Q: What does ML-r²SCAN give for BaSrPtZn (R-3m, #166)?
A: The shear modulus μ is 7.6 GPa.

Task: estimate the ML-r²SCAN result for SrZrNSF (P4/nmm, #129).
Answer: shear modulus μ 47.6 GPa

Q: What does ML-r²SCAN give for NdMg<sub>4</sub>Al<sub>12</sub>Tl<sub>3</sub>O<sub>28</sub> (P-1, #2)?
A: The shear modulus μ is 83 GPa.

Task: estimate the ML-r²SCAN result for Y<sub>4</sub>Ti<sub>3</sub>P<sub>3</sub>Pd<sub>8</sub> (Amm2, #38).
Answer: shear modulus μ 54 GPa

Q: What does ML-r²SCAN+rVV10 give for C2H5AgN2O5 (P21)?
A: The shear modulus μ is 9.5 GPa.

Task: estimate the ML-r²SCAN+rVV10 result for RbTaW<sub>6</sub>S<sub>14</sub> (P-6, #174).
Answer: shear modulus μ 22.1 GPa

Task: estimate the ML-r²SCAN result for Be<sub>4</sub>Mn<sub>6</sub>O<sub>12</sub>S (R3c, #161).
Answer: shear modulus μ 59 GPa

Task: estimate the ML-r²SCAN result for La<sub>3</sub>Ru<sub>2</sub>Zn<sub>4</sub> (C2/m, #12).
Answer: shear modulus μ 19.1 GPa